These calculated values have been blurred a little, so none is exact

| Compound | Symmetry | Case | Theory | Remark | Transition level below conduction band (-3/-4) [eV] |
|---|---|---|---|---|---|
| wurtzite AlN | P63mc | C on N's site next to a vacancy of Al | approximate hybrid DFT (HSE06) | C_N–v_Al(-4) may not be converged; C_N–v_Al can rearrange into a lower defect | 0.78 |